Estimated by a model fitted to DFT

With ML-HSE06, we obtain for Lu on Hf's site next to interstitial vanadium (V, which isn't a vacancy) in monoclinic HfO2 (P21/c) an E<sub>b</sub> ((Lu<sub>Hf</sub>-vanadium<sub>i</sub>)<sup>-</sup> formed from Lu<sub>Hf</sub><sup>-</sup> + vanadium<sub>i</sub><sup>0</sup>, isolated defects minus complex) of 0.2 eV.

Calculations on Ni at an interstitial site paired with substitutional B on the C site in β-CSi with surrogate HSE06 yield an E<sub>b</sub> ((B<sub>C</sub>-Ni<sub>i</sub>)<sup>-</sup> formed from B<sub>C</sub><sup>-</sup> + Ni<sub>i</sub><sup>0</sup>, isolated defects minus complex) of 0.45 eV.

With surrogate HSE06, we obtain for substitutional Ti on the Ga site paired with substitutional Ni on the Ga site in beta-Ga<sub>2</sub>O<sub>3</sub> an E<sub>b</sub> ((Ni<sub>Ga</sub>-Ti<sub>Ga</sub>)<sup>0</sup> formed from Ni<sub>Ga</sub><sup>-</sup> + Ti<sub>Ga</sub><sup>+</sup>, isolated defects minus complex) of 0.48 eV.